Surrogate-model predictions for known or invented materials:

[ML-r²SCAN+rVV10] CuNdLi2OSe2 (space group P4/nmm): electron density of states mass = 0.8 m_e
[ML-r2SCAN] Cu4Ca3SrSi16O40 (space group P23): electron density of states mass = 21 m_e
[ML-r²SCAN+U] MoGaNa2F8 (space group Cmmm): electron density of states mass = 0.6 m_e
[ML-r2SCAN] BaLiBSe3 (space group P21/m): electron density of states mass = 1.2 m_e
[ML-r2SCAN] ZnAl7Ca3F29 (space group C2/m): electron density of states mass = 0.6 m_e
[ML-r2SCAN] PtCoHf2Sb2 (space group Pm): electron density of states mass = 2.5 m_e
[ML-r²SCAN+rVV10] LiGe3N4 (space group Imm2): electron density of states mass = 0.8 m_e
[ML-r²SCAN+rVV10] C14H17BrN2 (space group P21): electron density of states mass = 6 m_e
[ML-r²SCAN+rVV10] Cs3Na3Hf2S3O4 (space group Cmce): electron density of states mass = 0.9 m_e
[ML-r2SCAN] Ta2K2O3F6 (space group Pnma): electron density of states mass = 9 m_e
[ML-r²SCAN+rVV10] C15H13IO3W (space group P21): electron density of states mass = 8 m_e
[ML-r2SCAN] Al4Er2Ca3N8 (space group Cm): electron density of states mass = 1.0 m_e
[ML-r2SCAN] Cr2MgBaO8 (space group P3): electron density of states mass = 14 m_e
[ML-r2SCAN] TiAlNa2S4 (space group P3): electron density of states mass = 5 m_e
[ML-r2SCAN] NZP-type RbHf2P3O12: electron density of states mass = 7 m_e
[ML-r²SCAN+rVV10] HfSc2Tl2S6 (space group C2/m): electron density of states mass = 1.9 m_e
[ML-r²SCAN+rVV10] Lu2Br3F2 (space group C2/m): electron density of states mass = 2.2 m_e
[ML-r2SCAN] Ga3TaSe2S2 (space group Cmm2): electron density of states mass = 1.4 m_e
[ML-r2SCAN] Mo3GaLiK2O12 (space group P21): electron density of states mass = 10 m_e
[ML-r²SCAN+U] Pb4HfMo3O15 (space group P21): electron density of states mass = 5 m_e
[ML-r²SCAN+rVV10] SiAs2Se4 (space group P42/m): electron density of states mass = 1.3 m_e
[ML-r2SCAN] Ca3Ti2O7 (space group Pbcn): electron density of states mass = 2.0 m_e
[ML-r2SCAN] YLiOS (space group R3m): electron density of states mass = 1.9 m_e
[ML-r²SCAN+U] CaMn2O9V2 (space group Pnma): electron density of states mass = 4 m_e